Values estimated by a neural network for known or invented materials (not simulated directly):

- film of Zn (0001) on LiYF₄ (112): ML-r2SCAN+rVV10 (remark: this method failed a lab check) work of interfacial separation per unit area 0.31 J/m^2
- Ti₄GeN₃ (P6₃/mmc): ML-r2SCAN electrical resistivity at 300 K 31.9 uOhm cm
- Al0.25Ga0.75As0.0625P0.625Sb0.3125/Al0.0625Ga0.9375As0.75P0.25 on In0.0625Al0.9375As0.875Sb0.125(001): ML-HSE06 + SOC (remark: this method failed a lab check) valence-band offset (Al₀.₂₅Ga₀.₇₅As₀.₀₆₂₅P₀.₆₂₅Sb₀.₃₁₂₅ minus Al₀.₀₆₂₅Ga₀.₉₃₇₅As₀.₇₅P₀.₂₅) 0.09 eV
- HgZn₃S₄ (P6₃mc): ML-HSE06 estimated energy gap 2.36 eV
- Ag₂ZnSiTe₄ (I4̄), Al atom occupying a Zn lattice site (AlZn), at the allowed chemical potentials that minimize its formation energy: ML-r2SCAN+rVV10 with HSE06 band edges (remark: further charges may be stable) midgap formation energy 0.63 eV
- Ta₅Ga₃(211) surface (I4/mcm): ML-r2SCAN workfunction 4.33 eV
- two-layer MnTl₂S₄ slab: ML-r2SCAN+rVV10 (remark: this method failed a lab check) separation work 0.339 J/m^2
- Y2WO6 (P42/mnm): ML-r2SCAN shear modulus 77 GPa
- BaSr₄Ca₃Ti₄S₁₆ (Pmc2₁), at a temperature of 300 K: ML-r2SCAN+rVV10 lattice thermal conductivity κl in the absence of isotopic disorder 0.99 W/m-K
- Co₄Al₁₃ (C2/m), neutral Co-site vacancy (VCo), at the Co-rich extreme: ML-r2SCAN defect formation energy 1.97 eV
- Na₃MoO₃F₃ (R3): ML-r2SCAN static dielectric constant κ 6.15
- La₃MgInMo₂O₁₄ (P4/n), at a temperature of 300 K: ML-r2SCAN+U lattice thermal conductivity κl in the absence of isotopic disorder 1.74 W/m-K
- Cr₃OI₄Cl₃ (P3m1): ML-r2SCAN+rVV10 estimated energy gap 0.45 eV
- AlGaN (Al content 50%)/In₀.₁₂₅Al₀.₅Ga₀.₃₇₅N heterojunction, coherently strained to (0001)-oriented Al₀.₁₈₇₅Ga₀.₈₁₂₅N: ML-HSE06 + SOC (remark: this method failed a lab check) conduction-band offset (In₀.₁₂₅Al₀.₅Ga₀.₃₇₅N minus Al₀.₅Ga₀.₅N) -0.43 eV
- HfZrO₄ (P4/n): ML-r2SCAN (remark: without LO-TO splitting) highest Γ-point phonon frequency 733 cm⁻¹
- ScAs (100) on top of Pr₂O₂S (0001): ML-r2SCAN+rVV10 with HSE06 band edges (remark: this method failed a lab check; 4f levels left out) electron injection barrier 1.33 eV